Output of a DFT surrogate for real and hypothetical materials (not calculations).

ScGaTe2Se (space group P21/c) / ML-r2SCAN+rVV10 / shear modulus of elasticity: 16.4 GPa
hexagonal GaTi₂ScN (space group P6₃mc) / ML-r²SCAN / shear modulus of elasticity: 96 GPa
rhombohedral Mn₃PbSe₄ (space group R3m) / ML-r2SCAN+rVV10 / shear modulus of elasticity: 10.9 GPa
orthorhombic NiSr₃Ba (space group Pmn2₁) / ML-r²SCAN / shear modulus of elasticity: 8.2 GPa
GdBi2O4F (space group P6222) / ML-r²SCAN / shear modulus of elasticity: 33.8 GPa
orthorhombic CoFeIn₁₂Y₁₀ (space group Imma) / ML-r²SCAN / shear modulus of elasticity: 36.5 GPa
MoMnRuZn (space group Pmmm) / ML-r²SCAN / shear modulus of elasticity: 82 GPa
SnMo3Cl2O7 (space group P-1) / ML-r2SCAN+rVV10 / shear modulus of elasticity: 36.8 GPa
Mn2ZnCoAgRuRh2 (space group R-3) / ML-r²SCAN / shear modulus of elasticity: 70 GPa
cubic Ir₄ZrMg₃ (space group Im-3m) / ML-r²SCAN / shear modulus of elasticity: 90 GPa
AgGa5Te2 (space group R-3m) / ML-r2SCAN+rVV10 / shear modulus of elasticity: 16.5 GPa
RbTl3Cr2V2Cl10F2 (space group P1) / ML-r²SCAN / shear modulus of elasticity: 7.8 GPa